Crystal; Symmetry; Case; Method; Remark; Result
SrNd₂O₄; Fd3̄m; -; ML-DFT (r2SCAN); 4f levels left out; predicted electronic band gap 4.11 eV
Sr₀.₅Pb₀.₅SnO₃–PbZr₀.₅Hf₀.₅O₃ heterointerface grown on KTaO₃(001); -; -; an ML model of a dielectric-dependent hybrid+SOC; this method failed a lab check; conduction band offset of PbZr₀.₅Hf₀.₅O₃ with respect to Sr₀.₅Pb₀.₅SnO₃ -0.13 eV
R-3m KNdS2(0001) on Cm InGa3N4(010) [wurtzite (11-20)]; -; -; ML-r2SCAN+rVV10; this method failed a lab check; W_sep 0.36 J/m2
Zr₄AuN₂; Cmcm; neutral N vacancy defect (Vac(N)), N-rich; ML-DFT (r2SCAN); -; formation energy E_f 4.33 eV